According to ML-hybrid DFT (HSE06), ordered K1.5Na0.5AgP (Pm) has a predicted Eg of 1.67 eV.
At the ML-hybrid DFT (HSE06) level, CoAlB2O6 (C2/c) shows a predicted Eg of 4.02 eV.
At the ML-hybrid DFT (HSE06) level, Cd2MgIrO6 (I4/m) shows a predicted Eg of 1.41 eV.
According to ML-hybrid DFT (HSE06), C9H13BiO10 (P-1) has a predicted Eg of 4.68 eV.
According to ML-hybrid DFT (HSE06), Cd3Ni6Au4F35 (Ibam) has a predicted Eg of 0.06 eV.
According to ML-hybrid DFT (HSE06), CuLa(SO4)2 (Pna21) has a predicted Eg of 4.70 eV.
At the ML-hybrid DFT (HSE06) level, LiAgHg2As2S6 (P1) shows a predicted Eg of 2.23 eV.
According to ML-DD-r2SCANH with spin-orbit coupling, Ca8PbZn7S16 (Cm) has a predicted Eg of 3.07 eV.
At the ML-hybrid DFT (HSE06) level, Ba2CdBiSb (Cmc21) shows a predicted Eg of 0.64 eV.
At the ML-hybrid DFT (HSE06) level, NaPbYBr6 (P-31c) shows a predicted Eg of 4.58 eV.
According to ML-G0W0 with spin-orbit coupling, Ca3ScTe3As (I-4) has a predicted Eg of 2.76 eV.
According to ML-hybrid DFT (HSE06), FrPtCO6 (P312) has a predicted Eg of 0.48 eV.